Estimates, from a fitted model

# ML-estimated volume per atom [Å³]; ML-estimated coefficient of thermal conductivity [W/(cm K)]; ML-estimated compression modulus [GPa]; ML-estimated Debye temperature [kelvin]
Na7NbSb4 | 30, 0.0116, 21.8, 201
Ba3ZnGeN4 [Pnna] | 18.4, 0.0145, 75, 280
hexagonal C4Te5Zn15 [No. 194] | 18.0, 0.0240, 72, 260
triclinic Cl2Eu3K9O32Si12 [No. 2] | 16.1, 0.0248, 52, 382
tungsten(III) oxide (W2O3) | 10.9, 0.153, 276, 414
hexagonal DyOs2 [No. 194] | 17.8, 0.103, 223, 267
SrAsIO2 | 21, 0.0127, 39.6, 216
Cs6Re6Bi12O55 | 17.4, 0.0116, 36.4, 200
Al2RhC4I7O4 | 30, 0.0157, 10.8, 140
Y2ZrO2 | 16.8, 0.126, 120, 402
CoGaNi2 | 11.6, 0.499, 175, 374
As2Co3H16O16 | 8.6, 0.0175, 49.0, 440
CaGe4K2O10 | 14.8, 0.0199, 66, 398
Al6Br34K2Zn7 | 32, 0.0063, 11.7, 138
CaMn2Sn2 | 23, 0.0306, 49.8, 254
CoF2(H2O)2(C4H4N2) | 9.2, 0.0201, 20.6, 354